# Output of a DFT surrogate for known or invented materials (not simulated directly)

Calculations on non-crystalline Zr57Pd13B8H22 (mass density 2.071 g cm⁻³) with ML-r2SCAN+rVV10 (remark: a learned potential made the glass) yield a Young's modulus (Y) of 89 GPa.
With ML-r2SCAN+rVV10, we obtain for amorphous Zr81Ti12Hf7 oxide (remark: a learned potential made the glass) a Young's modulus (Y) of 140 GPa.
With ML-r2SCAN+rVV10, we obtain for non-crystalline 48.7SnO2·29.6ZnO·15.9MgO·5.8Al2O3 (remark: a learned potential made the glass) a Young's modulus (Y) of 124 GPa.
With ML-r²SCAN, we obtain for a-Co82Nb10Si8 (remark: a learned potential made the glass; the modulus is about 15% above a fully relaxed glass's) a Young's modulus (Y) of 163 GPa.
With ML-r2SCAN+rVV10, we obtain for amorphous Ga20Si10Sb4Te66 (remark: a learned potential made the glass) a Young's modulus (Y) of 22.2 GPa.
Calculations on amorphous Si77B17K6 oxide with ML-r2SCAN+rVV10 (remark: a learned potential made the glass) yield a Young's modulus (Y) of 50.0 GPa.
Calculations on amorphous As30Nb24Se46 with ML-r2SCAN+rVV10 (remark: a learned potential made the glass) yield a Young's modulus (Y) of 33.8 GPa.
With ML-r2SCAN+rVV10, we obtain for non-crystalline In5Sb68Te20Se7 (remark: a learned potential made the glass) a Young's modulus (Y) of 28.3 GPa.
Calculations on amorphous Al28Zr48Se24 with ML-r2SCAN+rVV10 (remark: a learned potential made the glass) yield a Young's modulus (Y) of 97 GPa.
Calculations on non-crystalline 81.7TiO2·14.8Nb2O5·3.6Bi2O3 with ML-r2SCAN+rVV10 (remark: a learned potential made the glass) yield a Young's modulus (Y) of 104 GPa.
With ML-r2SCAN+rVV10, we obtain for non-crystalline 63.9In2O3·19.7SiO2·16.4ZnO (remark: a learned potential made the glass) a Young's modulus (Y) of 102 GPa.
Calculations on non-crystalline 72.4Ta2O5·27.6TiO2 with ML-r2SCAN+rVV10 (remark: a learned potential made the glass) yield a Young's modulus (Y) of 95 GPa.
With ML-r2SCAN+rVV10, we obtain for amorphous Al51Sb41Si8 oxide (remark: a learned potential made the glass) a Young's modulus (Y) of 116 GPa.
Calculations on non-crystalline Al0.51Hf0.27Si0.22O0.698N0.698 with ML-r2SCAN+rVV10 (remark: a learned potential made the glass) yield a Young's modulus (Y) of 174 GPa.
With ML-r2SCAN+rVV10, we obtain for non-crystalline 82La2O3·18Y2O3 (remark: a learned potential made the glass) a Young's modulus (Y) of 80 GPa.
Calculations on amorphous Hf35Zr31Si23Al11 oxide with ML-r2SCAN+rVV10 (remark: a learned potential made the glass) yield a Young's modulus (Y) of 121 GPa.